Estimates only: a machine-learned model predicted what each named method would give, and no value below is a calculation or measurement. Some random noise has been added.

The short answer is that the ML-predicted HSE06 E_bind (energy cost of separating the pair) for neutral pair from neutral constituents for the Cl(i)–As(P) pair in ZB InP is 0.5 eV.
If you need the total vacancy-dopant binding energy for a vacancy decorated with two Ga and two In on adjacent substitutional sites in diamond cubic silicon (Fd-3m) (remark: all defects neutral), ML-predicted HSE06 gives 6.3 eV.
Result for Pd_{i}-Te_{Si} in silicon, ML-predicted HSE06 level, association energy for neutral defects (positive = bound): about 0.5 eV.
For sodium (110) in contact with tin monoxide (001) across an interface containing 1.00 ML of Al (remark: not checked against measurements), the relaxed work of adhesion at the ML-predicted r2SCAN level of theory is 0.23 J m⁻².
The table lists the ML-predicted r2SCAN relaxed separation work for the interface between CuAu (101) and cuprous oxide (111) containing H at 0.38 monolayer coverage (remark: not checked against measurements) as about 0.83 J m⁻².
This section concerns substitutional Ge at the vanadium digermanide/silicon (001) interface (remark: an idealized interface), whose segregation energy per atom (most stable interface position minus a position inside the semiconductor) in ML-predicted r2SCAN is about -0.1 eV.
According to ML-predicted HSE06, the binding energy (positive if they attract) (between neutral defects) for a Ba-for-Ge substitution paired with a Ta-for-Si substitution in zinc-blende Si0.5Ge0.5 (ordered alloy phase) equals 3.45 eV.
ML-predicted HSE06 binding energy of the added interstitial for an extra Al atom between lattice sites added to a complex of one vacancy and one Se on adjoining lattice sites in diamond cubic elemental silicon (remark: all defects neutral): 5.3 eV.
[ML-predicted r2SCAN] The work of separation (relaxed separated slabs minus the joined interface, per unit area, with the impurity on its preferred side) for an overlayer of molybdenum (110) on Mo-terminated strontium molybdate(IV) (001) with Zr at 11.2 atoms per nm² at the buried interface (remark: not checked against measurements) is 2.86 J m⁻².
The ML-predicted HSE06 result for the neutral-interstitial binding energy of diamond-cubic Ge containing one C atom in an interstitial position attached to the vacancy-centred SiV cluster is 5.1 eV.
When an added Sc atom on top of the layer taken up by a vacancy on the Te sublattice in monolayer molybdenum ditelluride is treated with ML-predicted HSE06, the binding energy (separated minus paired, all defects neutral) is 2.4 eV.
Our ML-predicted HSE06 estimate of the total association energy (energy released when the vacancy and all dopants come together, all species neutral) for the Be2In2V complex in diamond-cubic Ge is 3.4 eV.
In this work, the minimum segregation energy (interface minus semiconductor interior, at the most favourable site) for the B interstitial at the junction of lanthanum monogermanide (relaxed from COD 7222537) and SiGe (001) (remark: an idealized interface) at the ML-predicted r2SCAN level is about -3.1 eV.
Modelling vanadium carbide (110) covered first with Mg at an areal density of 10.3 nm^-2 and then with tin (100) (remark: this method has passed no lab check, and failed one on pairs that react) with ML-predicted r2SCAN+rVV10, one finds that the relaxed separation energy per unit area is 1.6 J m⁻².
